Estimates for ideal, clean interfaces

surrogate r2SCAN+rVV10 run on film of 3C-Ag(110) on trigonal Ta₂C(011̄1) finished: separation work = 2.31 J/m²
surrogate r2SCAN+rVV10 run on film of tetragonal LiOH(001) on ferroelectric orthorhombic HfO₂(100) finished: separation work = 1.14 J/m²
surrogate r2SCAN+rVV10 run on film of hexagonal ZrB₂(0001) on cubic BP(110) (remark: this method failed a lab check: work of separation) finished: separation work = 3.75 J/m²
surrogate r2SCAN+rVV10 run on film of B2 NdZn(110) on 3C-Ag(111) finished: separation work = 2.09 J/m²
surrogate r2SCAN+rVV10 run on film of tetragonal Pd₄Se(100) on body-centered cubic V(110) finished: separation work = 4.92 J/m²
surrogate r2SCAN+rVV10 run on film of cubic LiBr(100) on hexagonal LaSeF(101̄0) finished: separation work = 0.38 J/m²
surrogate r2SCAN+rVV10 run on P6/mmm La10Si8O3(10-10) on P4/mmm MnPt(101) finished: separation work = 2.49 J/m²
surrogate r2SCAN+rVV10 run on film of rhombohedral Pt₂Te₃(0001) on tetragonal Hf₂Si(101) finished: separation work = 1.52 J/m²
surrogate r2SCAN+rVV10 run on Pt3Sn(111) on SrMoO4(112) (scheelite structure) (remark: this method failed a lab check: a work of adhesion's change between two substrates) finished: ideal work of separation (W_sep) = 0.67 J/m²
surrogate r2SCAN+rVV10 run on I4/mmm TiH2(101) on P-3m1 CaCd2P2(10-11) (remark: this method failed a lab check: work of separation) finished: separation work = 0.86 J/m²
surrogate r2SCAN+rVV10 run on Cmcm ZrSi(010) on P63/mmc NiSb(10-10) finished: separation work = 1.32 J/m²
surrogate r2SCAN+rVV10 run on film of orthorhombic Sr₂Si(001) on hexagonal BeO(101̄0) finished: separation work = 0.91 J/m²
surrogate r2SCAN+rVV10 run on Fm-3m Au(100) on R-3 Ba2BiSbO6(11-20) (remark: this method failed a lab check: work of separation) finished: separation work = 0.82 J/m²
surrogate r2SCAN+rVV10 run on film of monoclinic Ni₃Sn₄(201̄) on rhombohedral RbHoS₂(0001) (remark: this method failed a lab check: work of separation) finished: separation work = 0.43 J/m²
surrogate r2SCAN+rVV10 run on film of CuAu-type NbIr(101) on cubic PbSe(110) (remark: this method failed a lab check: work of separation) finished: separation work = 1.79 J/m²
surrogate r2SCAN+rVV10 run on film of cubic TmAu(110) on hexagonal WSe₂(0001) (remark: this method failed a lab check: work of separation) finished: separation work = 1.08 J/m²
surrogate r2SCAN+rVV10 run on film of β-Ta₂N(112̄1̄) on B32 LiGa(110) finished: separation work = 2.37 J/m²
surrogate r2SCAN+rVV10 run on film of hexagonal YGa₂(112̄0) on orthorhombic Pt₃Ge₂(001) finished: separation work = 2.36 J/m²
surrogate r2SCAN+rVV10 run on Rh(001)/MgF₂(101) stack (remark: this method failed a lab check: a work of adhesion's change between two substrates) finished: ideal work of separation (W_sep) = 0.75 J/m²
surrogate r2SCAN+rVV10 run on film of cubic TaIr₃(100) on CsCl-type ErMg(100) finished: separation work = 4.73 J/m²
surrogate r2SCAN+rVV10 run on Pnma Pt2Ge3(100) on I4/mmm Bi2O2Te(103) (remark: this method failed a lab check: work of separation) finished: separation work = 1.44 J/m²
surrogate r2SCAN+rVV10 run on P6/mmm MgB2(10-10) on P63/mmc Mo2GaC(0001) finished: separation work = 5.26 J/m²
surrogate r2SCAN+rVV10 run on Im-3m Nb(110) on P4/mmm K2PdCl4(100) (remark: this method failed a lab check: work of separation) finished: separation work = 1.91 J/m²
surrogate r2SCAN+rVV10 run on AgMg(110)/BaO-terminated BaTiO₃(001) stack (remark: this method failed a lab check: a work of adhesion's change between two substrates) finished: ideal work of separation (W_sep) = 0.57 J/m²